Estimated by a model fitted to DFT

compound & theory & remark & interfacial work of separation [J/m2] \\
\hline
SiS$_{2}$(010) on a Mg$_{3}$NF$_{3}$(100) substrate & ML-r²SCAN+rVV10 & - & 0.27 \\
NaHF$_{2}$(01$\bar{1}$2) on a trigonal SiO$_{2}$(10$\bar{1}$0) substrate & ML-r²SCAN+rVV10 & - & 2.55 \\
Im-3m W(110) on I41/amd YSi2(101) & ML-r²SCAN+rVV10 & - & 3.68 \\
Zr$_{2}$Se(010) on a Dy(0001) substrate & ML-r²SCAN+rVV10 & - & 2.51 \\
Zr$_{5}$Te$_{4}$(100) on a Bi$_{3}$Se$_{4}$(0001) substrate & ML-r²SCAN+rVV10 & - & 0.92 \\
Co(0001) on LaScO3(010) (orthorhombic perovskite structure) & ML-r²SCAN+rVV10 & this method failed a lab check: a work of adhesion's change between two substrates & 1.29 \\
NdCd(110) on a NiF$_{2}$(110) substrate & ML-r²SCAN+rVV10 & this method failed a lab check: work of separation & 1.4 \\
MgB$_{2}$(10$\bar{1}$0) on a PdGe(011) substrate & ML-r²SCAN+rVV10 & - & 2.17 \\
AlGaN$_{2}$(010) [wurtzite (10-10)] on a Ba$_{2}$TiO$_{4}$(010) substrate & ML-r²SCAN+rVV10 & - & 1.12 \\
PtSi(100) on a Cu$_{2}$SnTe$_{3}$(010) substrate & ML-r²SCAN+rVV10 & - & 1.29 \\
Pnnm NiSb2(010) on Fd-3m LaNi2(100) & ML-r²SCAN+rVV10 & - & 2.78 \\
Mo$_{3}$Ge(100) on a ZrRh$_{3}$(100) substrate & ML-r²SCAN+rVV10 & - & 5.08 \\
Fm-3m Co2MnAl(100) on P4/mmm MnIr(112) & ML-r²SCAN+rVV10 & - & 4.23 \\
CaTe(100) on a HgCdTe$_{2}$(112) [zincblende (110)] substrate & ML-r²SCAN+rVV10 & - & 0.25 \\
ZrS(001) on a Sr$_{2}$Nb$_{5}$O$_{9}$(001) substrate & ML-r²SCAN+rVV10 & - & 0.91 \\
fcc Co(100) on an AlB$_{2}$(0001) substrate & ML-r²SCAN+rVV10 & - & 4.82 \\
Ag$_{2}$BaSnS$_{4}$(001) on an InSb(110) substrate & ML-r²SCAN+rVV10 & - & 0.34 \\
Fm-3m TiN(100) on P6/mmm LaZn5(10-10) & ML-r²SCAN+rVV10 & - & 1.28 \\
Pmc21 AlGaN2(100) [wurtzite (11-20)] on C2/c Y2MoO6(010) & ML-r²SCAN+rVV10 & - & 2.74 \\
PtCoO$_{2}$(01$\bar{1}$2) on a ZnCN$_{2}$(110) substrate & ML-r²SCAN+rVV10 & this method failed a lab check: work of separation & 1.24 \\
LaSb(100) on a TaN(10$\bar{1}$1) [P$\bar{6}$2m] substrate & ML-r²SCAN+rVV10 & - & 1.85 \\
SrMg$_{2}$N$_{2}$(0001) on a BeP$_{2}$(11$\bar{1}$) substrate & ML-r²SCAN+rVV10 & - & 1.34 \\
WC(10$\bar{1}$0) on a Sn(110) substrate & ML-r²SCAN+rVV10 & - & 2.12 \\
P3221 SiO2(10-11) on Fm-3m SrTe(100) & ML-r²SCAN+rVV10 & - & 1.42 \\